A fitted model's guesses for possibly hypothetical materials (not simulated directly).

## alpha-NbBiO4, Y at the Bi position (YBi)
an ML model of the study of a defect (r²SCAN, against HSE06's band edges) results
remark: further charges may be stable
defect formation energy at mid-gap under the most favorable growth conditions: 0.5 eV

## Y4Co3BiPb2S2 (space group R-3m)
ML-r²SCAN+rVV10 results
bulk modulus B0: 80 GPa